Estimates for ideal, clean interfaces

| Crystal | Method | Remark | Result |
|---|---|---|---|
| InBr (110)/Ag2SiO3 (010) stack | surrogate r²SCAN+rVV10 | - | separation work 0.97 J m-2 |
| Si (111)/ZrS2 (0001) stack | surrogate r²SCAN+rVV10 | - | separation work 1.35 J m-2 |
| ScNiSb (110)/NiSi3P4 (100) stack | surrogate r²SCAN+rVV10 | - | separation work 1.83 J m-2 |
| LaCuO3 (11-20)/AlSb (110) stack | surrogate r²SCAN+rVV10 | this method failed a lab check: work of separation | separation work 2.16 J m-2 |
| LaCuO3 (01-12)/Pb (100) stack | surrogate r²SCAN+rVV10 | - | separation work 2.42 J m-2 |
| HfB2 (10-11)/Mg2Si (110) stack | surrogate r²SCAN+rVV10 | this method failed a lab check: work of separation | separation work 2.52 J m-2 |
| CdAs2 (100)/Ac2O3 (0001) stack | surrogate r²SCAN+rVV10 | - | separation work 0.75 J m-2 |
| Ni3Sn4 (001)/NaBr (100) stack | surrogate r²SCAN+rVV10 | this method failed a lab check: work of separation | separation work 0.36 J m-2 |
| Fe (110)/CrB (010) stack | surrogate r²SCAN+rVV10 | - | separation work 5.85 J m-2 |
| AlB2-type YSi2 (11-20)/Ge (111) stack | surrogate r²SCAN+rVV10 | this method failed a lab check: work of separation | separation work 1.49 J m-2 |
| Rh (100)/FeAl3Si2 (001) stack | surrogate r²SCAN+rVV10 | - | separation work 5.48 J m-2 |
| TaRu (110)/ScGe (001) stack | surrogate r²SCAN+rVV10 | - | separation work 3.13 J m-2 |
| YP (100)/BiCuS2 (001) stack | surrogate r²SCAN+rVV10 | this method failed a lab check: work of separation | separation work 0.86 J m-2 |
| MoO2 (−101)/RuAl (110) interface | surrogate r²SCAN+rVV10 | this method has passed no lab check, and failed one on pairs that react | ideal work of separation (W_sep) 1.92 J m-2 |
| Fm-3m Rb2Se(111) on Fm-3m Rb2S(111) | surrogate r²SCAN+rVV10 | - | separation work 0.42 J m-2 |
| MnPt (001)/AuZn (111) stack | surrogate r²SCAN+rVV10 | - | separation work 3.1 J m-2 |
| P21/c Sr2B2O5(001) on C2/c BiVO4(010) | surrogate r²SCAN+rVV10 | - | separation work 0.9 J m-2 |
| Ti3AlN (100)/WC (10-11) stack | surrogate r²SCAN+rVV10 | - | separation work 4.08 J m-2 |
| HfN (100)/HfSiO4 (110) stack | surrogate r²SCAN+rVV10 | this method failed a lab check: work of separation | separation work 1.31 J m-2 |
| Li2O (110)/Al (001) interface | surrogate r²SCAN+rVV10 | this method failed a lab check: a work of adhesion's change between two substrates | ideal work of separation (W_sep) 1.46 J m-2 |
| Ta2C (0001)/GaAs (110) stack | surrogate r²SCAN+rVV10 | this method failed a lab check: work of separation | separation work 2.82 J m-2 |
| Immm Nb3B4(001) on P4/mmm SrNb4O6(001) | surrogate r²SCAN+rVV10 | - | separation work 2.06 J m-2 |
| InTe (111)/BaPd (111) stack | surrogate r²SCAN+rVV10 | - | separation work 1.29 J m-2 |
| TiRe (111)/CaWO4 (112) stack | surrogate r²SCAN+rVV10 | this method failed a lab check: work of separation | separation work 1.76 J m-2 |